Estimates, from a fitted model

ML-estimated formation enthalpy [eV atom⁻¹]
Na2US4, -1.4
Br₆Cs₂NaPu, -2.1
Si₂U₁₁, -0.18
NpS₃ (neptunium trisulfide), -1.3
PaN4, -0.69
monoclinic O₆Si₂Th [C2/m], -3.5
cubic PuSe₂ (plutonium diselenide) [Fm-3m], -1.6
OPo, -0.71
PaSi₃W₉, -0.20
Ca6USb6, -1.1
Pt₃Th₅, -1.0
U0.35Ti2.65O6, -3.3
C₄H₆FTh₆Tb, -0.9
NpCu, -0.07
Zr1.7Np0.3CS, -1.5
CuS₃Th, -1.5
BaHfO₅Pu, -3.6
PuAl3V2W3, -0.22